Estimates from a network trained on simulations for known or invented materials:

monoclinic BaNbF7 [No. 11]
functional: ML-r2SCAN+U
effective mass (holes): 9.2 m0

ScNbFe4 [F-43m], (211) surface
functional: ML-DFT (r2SCAN)
vacuum work function: 3.83 eV

Mg$_2$ZnAs$_2$ (magnesium zinc arsenide) [P4$_2$mc], absolute temperature 300 K
functional: ML-DFT (r2SCAN)
isotopically pure κ$_{ph}$: 1.64 W/mK

non-crystalline silicon aluminum boron oxynitride (Al/(Si+Al+B) = 0.21, B/(Si+Al+B) = 0.09, N/(N+O) = 0.14)
functional: ML-r2SCAN+rVV10
remark: a learned potential made the glass
formation energy per atom (E$_{form}$): -2.65 eV per atom

Ra$_3$La$_4$Ni$_{14}$P$_{18}$ (radium lanthanum nickel phosphide) [Cm]
functional: ML-DFT (r2SCAN)
formation enthalpy: -0.90 eV per atom

Ti$_4$MnCu$_3$ intermetallic [P4/mmm]
functional: ML-DFT (r2SCAN)
bulk modulus B: 139 GPa

Fe8Al [R-3], (5-4-13) surface
functional: ML-DFT (r2SCAN)
surface energy: 2.53 J m-2

cubic TaN(100) grown on CaGa$_4$O$_7$(100)
functional: ML-r2SCAN+rVV10
remark: this method failed a lab check
work of separation (WoS): 2.42 J m-2

Sc$_3$Ni$_7$B$_2$ (scandium nickel boride) [P6$_3$/mmc]
functional: ML-DFT (r2SCAN)
predicted E$_g$: 0.00 eV

Li3Ag3Ta2S8 [C2]
functional: ML-hybrid DFT (HSE06)
optical dielectric constant: 4.21

monolayer HfS2 on Co(10-10)
functional: ML-r2SCAN+rVV10 with HSE06 band edges
remark: this method failed a lab check
Schottky barrier Φ$_n$: 0.37 eV

ScY$_4$ intermetallic [P3m1]
functional: ML-DFT (r2SCAN)
formation enthalpy: 0.04 eV per atom

Rb2NiCo2S4 [Fmmm], In on Ni's site
functional: ML-hybrid DFT (HSE06)
remark: further charges may be stable
(0/-1) CTL above the VBM: 1.63 eV

double-layer Ta$_2$SiS$_2$
functional: ML-r2SCAN+rVV10
remark: this method failed a lab check
reversible work of separation per unit interface area: 0.374 J m-2

PtSb on GaSb(001)
functional: ML-r2SCAN with HSE06 band edges
remark: this method failed a lab check
Schottky barrier Φ$_n$: 0.41 eV

SnSi$_3$ (tin silicide) [P$\bar{3}$], (10$\bar{1}$0) face
functional: ML-DFT (r2SCAN)
ΔE_HCOO* (r2SCAN): -2.20 eV

CsV$_9$PtO$_{23}$ (cesium vanadium platinum oxide) [R$\bar{3}$m], (01$\bar{1}$2) face
functional: an ML model of the study of adsorption in HSE06+D4 (starting from r2SCAN's structures)
sulfur adsorption energy E$_{ads}$ at the HSE06-D4 level: -0.23 eV

Pb$_{0.5}$Ba$_{0.5}$TiO$_3$/KNb$_{0.75}$Ta$_{0.25}$O$_3$ interface, pseudomorphic on SrTiO$_3$(001)
functional: an ML model of a dielectric-dependent hybrid with spin–orbit coupling
remark: this method failed a lab check
electron barrier from Ba$_{0.5}$Pb$_{0.5}$TiO$_3$ into KTa$_{0.25}$Nb$_{0.75}$O$_3$: -0.44 eV

Cs$_2$K$_2$Dy$_2$Co$_3$S$_8$ [P222]
functional: ML-r2SCANh
static k value: 10.4

BaScO(AsO$_4$) [C2/c]
functional: ML-DFT (r2SCAN)
optical dielectric constant: 3.49

Hf$_3$MnPt$_{12}$ intermetallic [P4/mmm], (110) face
functional: ML-DFT (r2SCAN)
vacuum work function: 4.71 eV

Nb(110) bonded to trigonal boria-structured B$_2$O$_3$(01$\bar{1}$1)
functional: ML-r2SCAN+rVV10 with HSE06 band edges
Schottky barrier Φ$_n$: 3.16 eV

Na$_7$YFe$_3$SnS$_{10}$ [C2]
functional: ML-DFT (r2SCAN)
static k value: 12.1

La$_2$SiO$_5$(010) deposited on Ge(110), lattice match 2
functional: ML-r2SCAN+rVV10 with HSE06 band edges
hole barrier from La$_2$SiO$_5$ into Ge: -3.75 eV

Cu(100)/monolayer MoS$_2$ junction
functional: ML-r2SCAN+rVV10 with HSE06 band edges
remark: this method failed a lab check
Schottky barrier Φ$_n$: 0.57 eV

Cu2WS4 [I-42m], interstitial H
functional: ML-r2SCAN+rVV10 with HSE06 band edges
remark: further charges may be stable
(+1/0) CTL above the VBM: 1.23 eV

MgAl$_7$Sb$_8$ (magnesium aluminum antimonide) [F$\bar{4}$3m], (110) face
functional: ML-DFT (r2SCAN)
vacuum work function: 4.77 eV

non-crystalline Se$_{0.47}$Ge$_{0.28}$Te$_{0.2}$Sb$_{0.05}$
functional: ML-r2SCAN+rVV10
remark: a learned potential made the glass
E-modulus: 17.9 GPa

amorphous Si57Ca30Nb13 oxynitride with 42% N
functional: ML-r2SCAN+rVV10
remark: a learned potential made the glass
formation energy per atom (E$_{form}$): -2.29 eV per atom

RbLiZnBr$_4$ (rubidium lithium zinc bromide) [P2$_1$/m]
functional: ML-r2SCAN+rVV10
effective mass (holes): 1.44 m0

CsAlP$_4$O$_{12}$ [C2/m]
functional: ML-DFT (r2SCAN)
remark: without LO-TO splitting
highest phonon wavenumber at q = 0 (without LO–TO splitting): 1342 cm⁻¹

non-crystalline Te$_{0.37}$Si$_{0.31}$S$_{0.17}$Ga$_{0.09}$As$_{0.06}$
functional: ML-r2SCAN+D3
remark: a learned potential made the glass
formation energy per atom (ΔE$_f$): -0.16 eV per atom